Estimates, from a fitted model

# ML-estimated enthalpy of formation from the elements [eV/atom]; ML-estimated volume per atom [Å^3]; ML-estimated Debye characteristic temperature [K]
KWO2F3 is -2.7 15.50 227
PtSi2 is -0.44 15.51 361
Bi2(SeO4)3 is -0.9 14.31 264
FeCs3F6 is -2.9 20.9 205
LaO10TaTi3 is -3.4 11.96 491
Sm2B5F21 is -3.5 13.09 306
CuNa12Te4O19 is -1.7 12.48 416
P2NbS6 is -0.55 24.0 203